Throughout this document, values are a machine-learned model's estimates of what the named functional would produce, not calculations or measurements. Some random noise has been added.

ML-estimated HSE06 hybrid DFT | a complex of a W substitutional and a Se substitutional ($\mathrm{W_{Si}}$–$\mathrm{Se_{Si}}$) in Si | binding energy (positive if they attract) (between neutral defects) | 1.8 eV
For an In–Cd defect pair (In_{B}–Cd_{B}) in hexagonal boron nitride, the ML-estimated HSE06 hybrid DFT binding energy (positive if they attract) (between neutral defects) is 1.27 eV.
The predicted film-substrate work of separation (including relaxation, with the impurity remaining on the surface where it is more stable) for the TiAl(101)/β-YF3-type YF₃(010) junction incorporating S at 2.7 atoms per nm² (remark: not checked against measurements), using ML-estimated r2SCAN meta-GGA, is 0.4 J m⁻².
For the B_Si substitutional defect at the TiSi/SiGe(110) interface (remark: an idealized interface), the interfacial segregation energy (energy at the preferred interface site, taking the semiconductor interior as zero) expected from ML-estimated r2SCAN meta-GGA is -1.66 eV.
Property: binding energy (positive if they attract) (between neutral defects); system: the (Si_Sn–Co_i) defect complex in cassiterite (O2Sn); ML-estimated HSE06 hybrid DFT value: 1.38 eV.
ML-estimated HSE06 hybrid DFT predicts the association energy (positive = bound) for neutral defects for an Al vacancy next to a Re-on-Al substitution in rhombohedral AlLaO₃ to be 2.4 eV.
Based on ML-estimated r2SCAN meta-GGA, the interfacial work of separation (both surfaces relaxed, impurity retained by the one that binds it more strongly) for In(101) on B-terminated aluminium diboride-type VB₂(0001) with 5.8 atoms of Cl per square nanometre trapped beneath the film (remark: not checked against measurements) is estimated at about 1.09 J m⁻².
ML-estimated r2SCAN+rVV10 | the Au(111)/ZrO₂(001) (baddeleyite type) junction incorporating a sheet density of 1.1e15 S atoms per cm² (remark: this method failed a lab check: a work of adhesion's change between two substrates) | work of adhesion (energy per area to part the interface into relaxed surfaces, leaving the impurity where the energy is lower) | 0.3 J m⁻²
Our ML-estimated HSE06 hybrid DFT estimate of the total complex binding energy (summed formation energies of the neutral constituents minus that of the neutral cluster) for the BTe3V complex in elemental silicon-I is about 9.37 eV.
ML-estimated r2SCAN meta-GGA | Bi(0001) in contact with A-type sesquioxide-type La₂O₃(0001) across an interface containing 1.71 ML of H (remark: not checked against measurements) | relaxed work of separation (impurity left on the energetically preferred surface) | 0.05 J m⁻²
We report the ML-estimated HSE06 hybrid DFT Eb (neutral defects, positive if bound) for the fluorine–silicon complex (F_{O}–Si_{O}) in beta-Ga2O3 as about 0.8 eV.
The interstitial trapping energy (energy before capture minus energy after, neutral charge states throughout) obtained with ML-estimated HSE06 hybrid DFT for one Cl atom in an interstitial position added to the As3V cluster in silicon (Si) is about 2.88 eV.
With the ML-estimated HSE06 hybrid DFT functional, the pairing energy for neutral defects (energy released on pairing) for Ag on Si's site next to C on Si's site in diamond cubic Si (Fd-3m) works out to 0.5 eV.
Question: For an interstitial Zr atom at the V₃Ge/Si(110) interface (remark: an idealized interface), what is the interfacial dopant segregation energy in ML-estimated r2SCAN meta-GGA? Answer: -2.8 eV.
Modelling one Ge atom in place of a host Si atom at an interface site in the CoSi/Si(111) stack (remark: an idealized interface) with ML-estimated r2SCAN meta-GGA, one finds that the segregation energy (best interface site versus semiconductor bulk, negative values favour pile-up) is about -0.17 eV.
